Estimates from a network trained on simulations.

Ag2CdGeS4 (001) [I-42m], from the bulk band edges | ML-r²SCAN | VBM depth below vacuum: 5.27 eV
Nb2MgO6 (niobium magnesium oxide) [P42/mnm], (211) surface, from the bulk band edges | ML-r²SCAN | VBM depth below vacuum: 7.51 eV
Li3CuO2 (lithium copper oxide) [Ibam], (211) surface, from the bulk band edges | ML-HSE | VBM depth below vacuum: 3.90 eV
GdDyIn7I13Br [P-1], (001) surface, from the bulk band edges | ML-r²SCAN+rVV10 (remark: 4f levels left out) | VBM depth below vacuum: 5.17 eV
Cs2MnF6 (cesium manganese fluoride) [Pccn], (100) surface, from the bulk band edges | ML-HSE | VBM depth below vacuum: 8.49 eV
Ba3InP3 (barium indium phosphide) [Pnma], (101) surface, from the bulk band edges | ML-r²SCAN+rVV10 | VBM depth below vacuum: 2.43 eV
Sr2MnHfSe5 (strontium manganese hafnium selenide) [Cmc21], (130) surface, from the bulk band edges | ML-HSE | VBM depth below vacuum: 5.73 eV
MnFe(BO3)2 (102) [P-1], from the bulk band edges | ML-r²SCAN+U | VBM depth below vacuum: 6.77 eV
K2S2O8 (001) [P-1], from the bulk band edges | ML-r²SCAN | VBM depth below vacuum: 7.17 eV
Cs-Li-Lu-Bi compound Cs2LiLuBi2 [Ibam], (110) surface, from the bulk band edges | ML-HSE | VBM depth below vacuum: 2.49 eV
PaO(BO3) [P-1], (001) surface, from the bulk band edges | ML-HSE | VBM depth below vacuum: 8.57 eV
TlHgInI2 [P21/m], (201) surface, from the bulk band edges | ML-HSE | VBM depth below vacuum: 5.10 eV
Sr2BeGe2O7 (001) [P-421m], from the bulk band edges | ML-r²SCAN | VBM depth below vacuum: 3.58 eV
SrV2O6 (strontium vanadium oxide) [C2/m], (111) surface, from the bulk band edges | ML-r²SCAN | VBM depth below vacuum: 7.87 eV
Sr3Hf7Mg2Nb6O34 (201) [C2/c], from the bulk band edges | ML-HSE | VBM depth below vacuum: 8.09 eV
CsAsTe2 (100) [C2/c], from the bulk band edges | ML-HSE | VBM depth below vacuum: 4.44 eV